Machine-learning estimates, not calculations

| compound | system | method | energy gain upon N_O(-1) + v_O(+2) → N_O–v_O(+1) [eV] |
|---|---|---|---|
| polar orthorhombic HfO2 | N_O-V_O complex | ML-predicted HSE06 | 0.77 |